Machine-learning estimates, not calculations

Fm-3m NiSi2(110) on Pbcn W2C(010) by ML-r²SCAN+rVV10 => work of separation 3.6 J/m²